Estimated by a model fitted to DFT

{"formula": "TaO2(101) (P42/mnm) grown on Ta2Si(112) (I4/mcm)", "xc": "ML-estimated r²SCAN+rVV10", "ideal work of separation (W_sep) [J m⁻²]": 3.35}
{"formula": "MgPd(110) (Pm-3m) grown on NdScO3(100) (Pnma)", "xc": "ML-estimated r²SCAN+rVV10", "remark": "this method failed a lab check: work of separation", "ideal work of separation (W_sep) [J m⁻²]": 1.55}
{"formula": "C(110) (Fd-3m) grown on CdZnTe2(100) (P-4m2) [zincblende (110)]", "xc": "ML-estimated r²SCAN+rVV10", "ideal work of separation (W_sep) [J m⁻²]": 1.49}
{"formula": "Ti2AlC(0001) (P63/mmc) grown on Er(10-10) (P63/mmc)", "xc": "ML-estimated r²SCAN+rVV10", "ideal work of separation (W_sep) [J m⁻²]": 3.01}
{"formula": "Cu2CdSnTe4(001) (I-42m) grown on FeSi(100) (P213)", "xc": "ML-estimated r²SCAN+rVV10", "ideal work of separation (W_sep) [J m⁻²]": 1.74}
{"formula": "Zr2Si(101) (I4/mcm) grown on FeNi(001) (P4/mmm)", "xc": "ML-estimated r²SCAN+rVV10", "ideal work of separation (W_sep) [J m⁻²]": 3.4}
{"formula": "TiRe(111) (Pm-3m) grown on CuAl2(101) (I4/mcm)", "xc": "ML-estimated r²SCAN+rVV10", "ideal work of separation (W_sep) [J m⁻²]": 5.02}
{"formula": "Ag(111) (Fm-3m) grown on WB2(10-12) (P63/mmc)", "xc": "ML-estimated r²SCAN+rVV10", "ideal work of separation (W_sep) [J m⁻²]": 2.26}
{"formula": "Pm-3m MgAg(111) on Pa-3 PdSb2(111)", "xc": "ML-estimated r²SCAN+rVV10", "ideal work of separation (W_sep) [J m⁻²]": 2.73}
{"formula": "Fd-3m LaRu2(111) on P21/c Pd7Se2(100)", "xc": "ML-estimated r²SCAN+rVV10", "ideal work of separation (W_sep) [J m⁻²]": 3.54}
{"formula": "W(111) (Pm-3n) grown on Be(0001) (P63/mmc)", "xc": "ML-estimated r²SCAN+rVV10", "ideal work of separation (W_sep) [J m⁻²]": 4.66}
{"formula": "Fm-3m LaH2(111) on P-1 In4Sn3O12(001)", "xc": "ML-estimated r²SCAN+rVV10", "remark": "this method failed a lab check: work of separation", "ideal work of separation (W_sep) [J m⁻²]": 2.85}
{"formula": "IrSi(011) (Pnma) grown on BaTiO3(110) (P4mm)", "xc": "ML-estimated r²SCAN+rVV10", "remark": "this method failed a lab check: work of separation", "ideal work of separation (W_sep) [J m⁻²]": 1.62}
{"formula": "LuMg(100) (Pm-3m) grown on ZnSe(110) (F-43m)", "xc": "ML-estimated r²SCAN+rVV10", "remark": "this method failed a lab check: work of separation", "ideal work of separation (W_sep) [J m⁻²]": 2.31}
{"formula": "Fm-3m Pb(111) on Fm-3m ZrO2(111)", "xc": "ML-estimated r²SCAN+rVV10", "remark": "this method failed a lab check: work of separation", "ideal work of separation (W_sep) [J m⁻²]": 0.59}
{"formula": "Fm-3m CoSi2(111) on Im-3m W(110)", "xc": "ML-estimated r²SCAN+rVV10", "ideal work of separation (W_sep) [J m⁻²]": 4.49}
{"formula": "I41md NbP(001) on P6422 TaSi2(0001)", "xc": "ML-estimated r²SCAN+rVV10", "ideal work of separation (W_sep) [J m⁻²]": 4.8}
{"formula": "Rh(100) (Fm-3m) grown on YbSi2(11-21) (P6/mmm)", "xc": "ML-estimated r²SCAN+rVV10", "ideal work of separation (W_sep) [J m⁻²]": 4.7}
{"formula": "V(100) (Im-3m) grown on Ta2B(101) (I4/mcm)", "xc": "ML-estimated r²SCAN+rVV10", "ideal work of separation (W_sep) [J m⁻²]": 5.26}
{"formula": "Pnnm OsP2(010) on P2/c Lu2WO6(001)", "xc": "ML-estimated r²SCAN+rVV10", "ideal work of separation (W_sep) [J m⁻²]": 1.32}
{"formula": "TiSe2(0001) (P-3m1) grown on TmNiSb(110) (F-43m)", "xc": "ML-estimated r²SCAN+rVV10", "remark": "this method failed a lab check: work of separation", "ideal work of separation (W_sep) [J m⁻²]": 1.29}
{"formula": "P-3m1 ZrS2(0001) on F-43m ZrCoBi(100)", "xc": "ML-estimated r²SCAN+rVV10", "ideal work of separation (W_sep) [J m⁻²]": 1.33}
{"formula": "Cu2SnTe3(101) (Imm2) grown on MoTe2(0001) (P63/mmc)", "xc": "ML-estimated r²SCAN+rVV10", "remark": "this method failed a lab check: work of separation", "ideal work of separation (W_sep) [J m⁻²]": 0.38}
{"formula": "P63/mmc C(0001) on P4/mmm NbIr(101)", "xc": "ML-estimated r²SCAN+rVV10", "ideal work of separation (W_sep) [J m⁻²]": 0.76}